Learned estimates of DFT results.

With ML-r²SCAN, we obtain for C4H8N2O6U (C2/c) a mean lattice thermal conductivity with one isotope of each element at 300 K by the Boltzmann equation in r2SCAN of 1.38 W/(m K).
With ML-r2SCAN+U+rVV10, we obtain for gallium triiodide (R3̄) (300 K) an isotopically pure lattice thermal conductivity of 0.51 W/(m K).
Calculations on BaSr₂Ga₂O₆ (Pnma) (300 K) with ML-r2SCAN+U yield an isotopically pure lattice thermal conductivity of 2.38 W/(m K).
With ML-r²SCAN, we obtain for Li₂MgW₂O₈ (P1̄) (temperature: 300) a mean lattice thermal conductivity with one isotope of each element at 300 K by the Boltzmann equation in r2SCAN of 4.4 W/(m K).
With ML-r²SCAN, we obtain for VIn₄Sb₃S₁₆ (Cmcm) a mean lattice thermal conductivity with one isotope of each element at 300 K by the Boltzmann equation in r2SCAN of 2.17 W/(m K).
Calculations on MoOsSe3S (P-6c2) (temperature: 300) with ML-r2SCAN+rVV10 yield a mean lattice thermal conductivity with one isotope of each element at 300 K by the Boltzmann equation in r2SCAN of 44 W/(m K).
With ML-r²SCAN, we obtain for LaGaAsS (P6₃mc) a mean lattice thermal conductivity with one isotope of each element at 300 K by the Boltzmann equation in r2SCAN of 4.8 W/(m K).
With ML-r2SCAN+U, we obtain for NiSb3O6 (P1) (at 300 K) an isotopically pure lattice thermal conductivity of 1.63 W/(m K).
Calculations on ordered CTe₀.₅Se₀.₅ (Pm) (300 K) with ML-r2SCAN+rVV10 yield an isotopically pure lattice thermal conductivity of 8.2 W/(m K).
Calculations on La₃TiO₆ (P1̄) (300 K) with ML-r2SCAN+U yield an isotopically pure lattice thermal conductivity of 3.3 W/(m K).
Calculations on TaTi₃Sb₄PdRh₃ (R3m) (300 K) with ML-r²SCAN yield an isotopically pure lattice thermal conductivity of 9.9 W/(m K).
With ML-r2SCAN+rVV10, we obtain for CsHoZnSe₃ (Cmcm) (300 K) an isotopically pure lattice thermal conductivity of 1.65 W/(m K).
With ML-r²SCAN, we obtain for Ca₂ZrCeO₆ (Fm3̄m) (300 K) an isotopically pure lattice thermal conductivity of 3.4 W/(m K).
Calculations on Mg2BeS3 (Imm2) with ML-r2SCAN+rVV10 yield a mean lattice thermal conductivity with one isotope of each element at 300 K by the Boltzmann equation in r2SCAN of 20.5 W/(m K).
Calculations on Sr₂ReO₄ (P4₂/mbc) with ML-r²SCAN yield a mean lattice thermal conductivity with one isotope of each element at 300 K by the Boltzmann equation in r2SCAN of 3.3 W/(m K).
With ML-r2SCAN+rVV10, we obtain for silver chromium diselenide (P6₃/mmc) (300 K) an isotopically pure lattice thermal conductivity of 5.3 W/(m K).